Surrogate-model predictions

Formula	Theory	Remark	Work of separation [J/m²]
TaN(10-10) [P-6m2]/HfMo2(110) stack	ML-r2SCAN+rVV10	-	4.08
I-43d Y2C3(100) on P4/nmm ZrS(001)	ML-r2SCAN+rVV10	-	1.34
P-3m1 NiTe2(0001) on F-43m YNiBi(100)	ML-r2SCAN+rVV10	this method failed a lab check: work of separation	1.26
I4/mmm MoSi2(001) on P63/mmc MnSb(10-11)	ML-r2SCAN+rVV10	-	2.2
hexagonal Co(0001)/CuAl(10-1) stack	ML-r2SCAN+rVV10	-	3.28
Mo5Ge3(110)/NbAs2(20-1) stack	ML-r2SCAN+rVV10	-	2.82
SrMg(111)/NbSe2(0001) stack	ML-r2SCAN+rVV10	-	1.97
Ti2O(10-10)/TiGe2(111) stack	ML-r2SCAN+rVV10	-	3.67